ML estimates for known or invented materials

Q: What does ML-r²SCAN give for a neutral vacancy on the antimony sublattice in tetragonal TmPt15Sb4 in P4/mmm (Sb-rich)?
A: The defect formation energy is 0.02 eV.

Q: What does ML-r²SCAN give for a neutral O vacancy in Na2Si3O7 in P-421m (O-rich)?
A: The defect formation energy is 5.57 eV.

Q: What does ML-r²SCAN give for a neutral vacancy on the hydrogen sublattice in triclinic C9H7Mo2N7O6 in P-1 (H-rich)?
A: The defect formation energy is 2.04 eV.

Q: What does ML-r²SCAN give for a neutral vacancy on the nitrogen sublattice in hexagonal STi4N3 in P63/mmc (N-rich)?
A: The defect formation energy is 3.00 eV.

Q: What does ML-r²SCAN give for a neutral O vacancy in Rb2SrTi2O6 in I4/mmm (O-rich)?
A: The defect formation energy is 5.35 eV.

Task: estimate the ML-r²SCAN result for a neutral vacancy on the calcium sublattice in monoclinic Ca2NiGa3 in Cm (Ca-rich).
Answer: defect formation energy 2.30 eV

Task: estimate the ML-HSE06 result for a neutral vacancy on the oxygen sublattice in monoclinic Rb2SbB3O8 in P21/c (O-rich).
Answer: defect formation energy 3.37 eV

Task: estimate the ML-r²SCAN result for a neutral vacancy on the selenium sublattice in orthorhombic BaAu2SiSe4 in I222 (Se-rich).
Answer: defect formation energy 1.98 eV

Task: estimate the ML-r²SCAN result for a neutral vacancy on the platinum sublattice in cubic PtLi3 in Pm-3m (Pt-rich).
Answer: defect formation energy 2.01 eV

Task: estimate the ML-r²SCAN+rVV10 result for a neutral O vacancy in Ba2ZnO3 in Immm (O-rich).
Answer: defect formation energy 3.88 eV

Q: What does ML-r²SCAN give for a neutral Gd vacancy in Gd2Mn2O7 in Ima2 (Gd-rich)?
A: The defect formation energy is 12.77 eV.

Q: What does ML-r²SCAN give for a neutral S vacancy in CdGa4As5RhS2 in Cm (S-rich)?
A: The defect formation energy is 2.85 eV.

Q: What does ML-r²SCAN give for a neutral vacancy on the indium sublattice in triclinic In2Si3Bi2O12 in P1 (In-rich)?
A: The defect formation energy is 8.68 eV.

Q: What does ML-r²SCAN give for a neutral Ge vacancy in Fr2CdGeSeS3 in P21 (Ge-rich)?
A: The defect formation energy is 3.24 eV.

Q: What does ML-r²SCAN give for a neutral O vacancy in InAlSiO5 in Pnma (O-rich)?
A: The defect formation energy is 5.04 eV.

Task: estimate the ML-r²SCAN+rVV10 result for a neutral vacancy on the oxygen sublattice in orthorhombic LaGaOS2 in Pbcm (O-rich).
Answer: defect formation energy 5.20 eV